## AlAs/In0.8125Al0.1875P heterojunction, pseudomorphic on InP(001)
ML-HSE06+SOC results
estimated bandgap of In0.8125Al0.1875P: 1.67 eV

## GaAs0.9375Sb0.0625/Al0.8125Ga0.1875As heterojunction, pseudomorphic on In0.25Ga0.75As(001)
ML-HSE06+SOC results
estimated bandgap of Al0.8125Ga0.1875As: 1.82 eV

## In0.25Ga0.75As0.75Sb0.25/InP on InP(001)
ML-HSE06+SOC results
estimated bandgap of InP: 1.38 eV

## InAs0.875Sb0.125/In0.375Ga0.625P on InP(001)
ML-HSE06+SOC results
estimated bandgap of In0.375Ga0.625P: 1.25 eV

## Zn0.1875Mg0.8125S/Si0.9375Sn0.0625 heterojunction, pseudomorphic on Si0.5Ge0.5(001)
ML-HSE06+SOC results
estimated bandgap of Si0.9375Sn0.0625: 0.96 eV

## AlAs0.6875Sb0.3125/Hg0.125Zn0.875Se heterojunction, pseudomorphic on AlP(001)
ML-HSE06+SOC results
estimated bandgap of Hg0.125Zn0.875Se: 1.88 eV

## In0.0625Ga0.9375As0.5625Sb0.4375/Al0.125Ga0.875As0.625Sb0.375 heterojunction, pseudomorphic on InP(001)
ML-HSE06+SOC results
estimated bandgap of Al0.125Ga0.875As0.625Sb0.375: 0.82 eV

## In0.9375Ga0.0625As/AlSb on Hg0.4375Zn0.5625Te(001)
ML-HSE06+SOC results
estimated bandgap of AlSb: 1.39 eV

## Hg0.625Zn0.375S0.8125Te0.1875/In0.5Ga0.5As0.875P0.125 on AlP(001)
ML-HSE06+SOC results
estimated bandgap of In0.5Ga0.5As0.875P0.125: 0.86 eV

## AlAs0.0625P0.9375/AlAs0.6875P0.3125 heterojunction, pseudomorphic on GaAs(001)
ML-HSE06+SOC results
estimated bandgap of AlAs0.6875P0.3125: 1.93 eV

## Al0.8125Ga0.1875As/In0.1875Al0.6875Ga0.125P heterojunction, pseudomorphic on Al0.75Ga0.25P(001)
ML-HSE06+SOC results
estimated bandgap of In0.1875Al0.6875Ga0.125P: 2.10 eV

## AlSb/CdSe0.875Te0.125 heterojunction, pseudomorphic on GaSb(001)
ML-HSE06+SOC results
estimated bandgap of CdSe0.875Te0.125: 1.21 eV

## Hg0.25Cd0.5Mg0.25S0.5Se0.375Te0.125/CdS0.6875Te0.3125 heterojunction, pseudomorphic on InP(110)
ML-HSE06+SOC results
estimated bandgap of CdS0.6875Te0.3125: 1.29 eV

## In0.0625Ga0.9375N/AlN heterojunction, pseudomorphic on GaN(10−10)
ML-HSE06+SOC results
estimated bandgap of AlN: 4.88 eV

## Au/Al0.3125Ga0.6875As heterojunction, pseudomorphic on Ge(110)
ML-HSE06+SOC results
estimated bandgap of Al0.3125Ga0.6875As: 1.56 eV

## Al0.75Ga0.25As/In0.4375Ga0.5625As heterojunction, pseudomorphic on GaAs(001)
ML-HSE06+SOC results
estimated bandgap of In0.4375Ga0.5625As: 0.79 eV

## GaAs0.1875Sb0.8125/Hg0.625Cd0.375S heterojunction, pseudomorphic on GaSb(001)
ML-HSE06+SOC results
estimated bandgap of Hg0.625Cd0.375S: 0.67 eV

## In0.375Ga0.625As0.0625Sb0.9375/GaAs0.3125Sb0.6875 heterojunction, pseudomorphic on InP(001)
ML-HSE06+SOC results
estimated bandgap of GaAs0.3125Sb0.6875: 0.629 eV

## In0.0625Al0.3125Ga0.625As0.25P0.75/Al0.5625Ga0.4375As0.5Sb0.5 on InP(110)
ML-HSE06+SOC results
estimated bandgap of Al0.5625Ga0.4375As0.5Sb0.5: 1.43 eV

## In0.1875Al0.8125As0.1875P0.8125/Al0.5625Ga0.4375As heterojunction, pseudomorphic on AlAs0.4375P0.5625(110)
ML-HSE06+SOC results
estimated bandgap of Al0.5625Ga0.4375As: 1.62 eV

## In0.875Al0.125P/In0.25Al0.5625Ga0.1875As0.875Sb0.125 on GaAs(001)
ML-HSE06+SOC results
estimated bandgap of In0.25Al0.5625Ga0.1875As0.875Sb0.125: 1.50 eV

## Al0.75Ga0.25As0.875P0.125/Al0.6875Ga0.3125As0.75Sb0.25 on GaAs(001)
ML-HSE06+SOC results
estimated bandgap of Al0.6875Ga0.3125As0.75Sb0.25: 1.41 eV

## Al0.375Ga0.625As0.8125P0.1875/In0.5625Al0.4375P heterojunction, pseudomorphic on AlP(001)
ML-HSE06+SOC results
estimated bandgap of In0.5625Al0.4375P: 1.79 eV

## Zn0.6875Cd0.3125Se/Zn0.5625Cd0.4375Se0.75Te0.25 on Hg0.875Cd0.125Se(001)
ML-HSE06+SOC results
estimated bandgap of Zn0.5625Cd0.4375Se0.75Te0.25: 1.32 eV

## Si/In0.3125Ga0.6875P heterojunction, pseudomorphic on Si(110)
ML-HSE06+SOC results
estimated bandgap of In0.3125Ga0.6875P: 1.39 eV

## In0.1875Al0.25Ga0.5625As/In0.4375Al0.0625Ga0.5As heterojunction, pseudomorphic on AlAs(001)
ML-HSE06+SOC results
estimated bandgap of In0.4375Al0.0625Ga0.5As: 0.90 eV

## In0.9375Al0.0625As0.25P0.75/In0.3125Al0.6875As0.9375P0.0625 heterojunction, pseudomorphic on InP(001)
ML-HSE06+SOC results
estimated bandgap of In0.3125Al0.6875As0.9375P0.0625: 1.73 eV

## GaAs/Al0.125Ga0.875As on Hg0.6875Zn0.3125Se(001)
ML-HSE06+SOC results
estimated bandgap of Al0.125Ga0.875As: 0.551 eV

## GaP/In0.25Al0.3125Ga0.4375As0.0625P0.9375 heterojunction, pseudomorphic on GaAs(001)
ML-HSE06+SOC results
estimated bandgap of In0.25Al0.3125Ga0.4375As0.0625P0.9375: 1.98 eV

## ZnS0.4375Te0.5625/Al0.5625Ga0.4375As0.4375Sb0.5625 heterojunction, pseudomorphic on GaAs(001)
ML-HSE06+SOC results
estimated bandgap of Al0.5625Ga0.4375As0.4375Sb0.5625: 1.07 eV

## In0.625Al0.0625Ga0.3125As/In0.5625Al0.4375As0.75Sb0.25 heterojunction, pseudomorphic on InP(001)
ML-HSE06+SOC results
estimated bandgap of In0.5625Al0.4375As0.75Sb0.25: 0.97 eV

## GaAs0.375Sb0.625/Al0.625Ga0.375As0.6875Sb0.3125 on Zn0.625Cd0.375Se(001)
ML-HSE06+SOC results
estimated bandgap of Al0.625Ga0.375As0.6875Sb0.3125: 1.60 eV